Every entry in this file is a machine-learned estimate of what the listed functional would return, not a calculated or measured result. Some random noise has been added.

The surrogate HSE06 prediction for the total binding energy (fully separated minus clustered, neutral charge states throughout) of a monovacancy with one S and one Te substituted in its first shell in Ge (Fd-3m) is 4.62 eV.
The surrogate r2SCAN result for the solute segregation energy (energy with the dopant at its preferred interface site less that with it in the semiconductor) of a single Nb interstitial at the junction of PtSi and Ge(110) (remark: an idealized interface) is -3.0 eV.
For the pair dissociation energy (energy needed to split the neutral pair into isolated neutral defects) for the P-on-S substitution and a single N interstitial side by side in bulk 2H-WS2, the surrogate HSE06 value is about 1.3 eV.
The interface segregation energy that surrogate r2SCAN assigns to N at an interstitial site at the Si(001) face beneath a layer of ZrVSi (remark: an idealized interface) is -1.64 eV.
Surrogate r2SCAN puts the segregation energy (best interface site versus semiconductor bulk, negative values favour pile-up) for interstitial Zr at the interface between HfSi (FeB type) and Ge(110) (remark: an idealized interface) at -2.7 eV.
For reference, the surrogate HSE06 neutral-state binding energy for one Zn atom in an interstitial position paired with interstitial Fe at nearest-neighbour distance in hexagonal La2O3 is 1.3 eV.
If surrogate r2SCAN+rVV10 is used for CuZn(110) in contact with CoSi2(111) (fluorite structure) across an interface containing a sheet density of 2.0e14 O atoms per cm² (remark: this method has passed no lab check, and failed one on pairs that react), the resulting relaxed film-substrate work of separation is 2.3 J/m².
In the case of the Cl-on-Ge substitution and Ca at a site normally held by Ge in adjacent positions in the germanium lattice, the binding energy (drop in energy from two distant neutral defects to one neutral pair) from surrogate HSE06 is 3.4 eV.
Surrogate r2SCAN+rVV10 predicts the film-substrate work of separation (including relaxation, with the impurity remaining on the surface where it is more stable) for the Sn(100)/PtSi(111) (MnP structure) interface with H at a coverage of 0.21 ML (remark: this method has passed no lab check, and failed one on pairs that react) to be 1.5 J/m2.
Checked the surrogate r2SCAN work of separation (relaxed, with the impurity staying on whichever surface gives the lower energy) for Sr-ended orthorhombic perovskite-type SrHfO3(010) coated with Mo(110), with 12.0 S atoms per square nanometre at the boundary (remark: not checked against measurements) and got 0.3 J/m².
The surrogate HSE06 data give the neutral binding energy (referenced to the two isolated neutral defects, positive if pairing is favoured) for the first-neighbour pair formed by substitutional Cr on the Ge site and a single Li atom replacing Ge in Ge as 1.4 eV.
Method: surrogate r2SCAN; property: dopant segregation energy (best interface site relative to the semiconductor interior, negative if the interface is preferred); structure: interstitial Ni where amorphous La2O3 meets Ge(001) (remark: an idealized interface; a learned potential made the glass); value: -0.6 eV.
With exchange and correlation described by surrogate HSE06, the attachment energy (one extra neutral interstitial joining a neutral cluster, positive if bound) for the C_i defect held at the Si2V cluster in germanium is 5.1 eV.
Our surrogate HSE06 estimate of the neutral binding energy (referenced to the two isolated neutral defects, positive if pairing is favoured) for an extra Pt atom between lattice sites in the first coordination shell of a single Sb atom replacing N in Si3N4 is 1.21 eV.
Based on surrogate HSE06, the binding energy (energy released when two neutral defects form a neutral pair) for a pair of adjacent defects in Si comprising F occupying one Si site and the Nb_i defect is estimated at about 2.9 eV.
Q: What is the surrogate HSE06 binding energy for the nearest-neighbour pair of Re on the Si sublattice and an interstitial Co atom in SiGe, ordered as zinc blende (the real alloy is random) (remark: all defects neutral)? A: 1.8 eV.
